ML-r²SCAN+rVV10 with HSE06 band edges predicts that a Sc dopant on an Al site (Sc<sub>Al</sub>) in rhombohedral bismuth aluminum selenide BiAlSe<sub>3</sub> (space group R3m) (in the growth limit that most favours this defect) (remark: further charges may be stable) has a formation energy at the VBM for charge state -1 of 1.9 eV. ML-r²SCAN+U predicts that CuZnMgF6 (space group C2/c) has a largest phonon band gap of 0 cm^-1. ML-r²SCAN+rVV10 gives trigonal K<sub>2</sub>Pd(SeH)<sub>6</sub> (space group P-3) a hole effective mass along [001] of 1.3 m₀. ML-PBEsol+U gives DyCrBi4Ru4O17 (space group P-1) an infrared intensity sum of 33076 km/mol. ML-r²SCAN+U gives Hf15TcO32 (space group P1) a C<sub>33</sub> of 378 GPa. ML-r²SCAN+U shifted to the HSE06 gap predicts that InNiRbCl₆ (space group P312, No. 149) has a n<sub>o</sub>(589 nm) of 1.7. ML-r2SCAN gives orthorhombic palladium copper germanide Pd<sub>2</sub>CuGe (space group Imm2) a DOS(E<sub>F</sub>) of 0.37 per eV per atom. ML-r2SCAN gives triclinic Sr<sub>2</sub>Al<sub>2</sub>Ga<sub>3</sub>BiB<sub>2</sub> (space group P-1) an interband ε<sub>2</sub> at 1 eV of 22. ML-r2SCAN predicts that KSrNb2O6F (space group Immm) has an elastic modulus (E) of 107 GPa. ML-r²SCAN+U gives triclinic Fe<sub>3</sub>VSn<sub>2</sub>(PO<sub>4</sub>)<sub>6</sub> (space group P1) a separation between the lowest conduction band and the next one of the same spin of 0.0 eV. ML-r2SCAN predicts that the (102) surface of MgHgZn2S4 (space group I-42m) has a predicted surface gap of 2.0 eV. ML-r2SCAN gives tetragonal Li<sub>8</sub>Eu<sub>2</sub>Zr<sub>6</sub>In<sub>3</sub>Se (space group I4/mmm) a mean imaginary part of the interband dielectric function from 800 to 2500 nm of 32. ML-r2SCAN gives triclinic Ca<sub>3</sub>Zn<sub>5</sub>Sb<sub>6</sub>Te<sub>3</sub>S<sub>4</sub>O<sub>19</sub> (space group P-1) a universal anisotropy factor A<sub>U</sub> of 1.2. ML-r2SCAN predicts that tetragonal Mn<sub>3</sub>Ag<sub>11</sub>Ge<sub>3</sub>Sb<sub>3</sub>Ru<sub>15</sub> (space group P4/mmm) has a plasmonic FOM (−Re ε/Im ε) at 633 nm of 0.1. ML-r2SCAN predicts that ScWC4 (space group P6/mmm) has an elastic modulus (E) of 374 GPa. ML-r2SCAN gives RuRh2Pt9 (space group P4/mmm) a color coordinate L* of 90. ML-r2SCAN predicts that orthorhombic nickel francium sulfide Ni<sub>8</sub>Fr<sub>2</sub>S (space group Immm) has a spectral reflectance R(λ) at 450 nm of 47 %. ML-r2SCAN predicts that SrZr4TiIn7Sn5 (space group R3m) has a smallest principal value of unscreened ħω_p of 2.2 eV. ML-r2SCAN predicts that Ca2TiRuO6 (space group Fm-3m) has a C<sub>44</sub> of 80 GPa. ML-r2SCAN predicts that monoclinic Sc<sub>6</sub>Mn<sub>10</sub>Ni<sub>3</sub>Ag<sub>2</sub>Au<sub>8</sub> (space group P2/c) has a spectral width of the indefinite-permittivity range of 0.00 eV. ML-r²SCAN+rVV10 gives tin(100) on top of titanium nitride (100) a work function of Sn minus that of TiN of 1.3 eV. ML-r²SCAN shifted to the HSE06 gap predicts that tetragonal magnesium oxide Mg<sub>29</sub>O<sub>28</sub> (space group P4/mmm) has a Δn (long-wavelength limit) of 0.004. ML-r²SCAN+rVV10 gives tetragonal SrSbTe<sub>2</sub>I (space group I4cm) an energy separation ΔE to the next valence band of 0.68 eV. ML-r2SCAN gives tetragonal La<sub>3</sub>Ga<sub>6</sub>IrPt<sub>2</sub>Rh<sub>3</sub> (space group P4/nmm) an interband ε<sub>2</sub> at 1.25 eV of 26.